Rough figures, taken from calculations and perturbed at random.

[approximate r²SCAN] The lowest energy found relative to the nearest-neighbour configuration for defects 4.01 Å apart in charge state -2 for Ga_{Ge}–Al_{Ge} in diamond-cubic Ge is about -0.15 eV.
Approximate r²SCAN predicts the lowest energy found relative to the nearest-neighbour configuration for defects 3.73 Å apart in charge state +1 for F_{N}–Be_{Ga} in wurtzite GaN (#186) to be about 0.93 eV.
In this work, the lowest energy found relative to the nearest-neighbour configuration for defects 2.52 Å apart in charge state -2 for Mg_{C}–Ge_{C} in C (#227) at the approximate r²SCAN level is about -2.01 eV.
Estimated lowest energy found relative to the nearest-neighbour configuration for defects 3.38 Å apart in charge state -3 for Mg_{Si}–C_{N} in β-Si3N4 (#176) (remark: C_N–Mg_Si can rearrange into a lower defect) (approximate r²SCAN): about -1.16 eV.
The approximate r²SCAN data give the lowest energy found relative to the nearest-neighbour configuration for defects 5.39 Å apart in charge state -1 for Al on Zn's site next to a vacancy of Zn in zinc-blende ZnS (F-43m) as about 0.24 eV.
The approximate r²SCAN data give the lowest energy found relative to the nearest-neighbour configuration for defects 4.24 Å apart in charge state 0 for Y_{Hf}–F_{O} in zircon-type HfSiO4 as about 0.21 eV.
